crystal; space group; method; interband imaginary permittivity ε″ at 1.25 eV
tetragonal CeCoSb2; No. 129; ML-r²SCAN; 23.8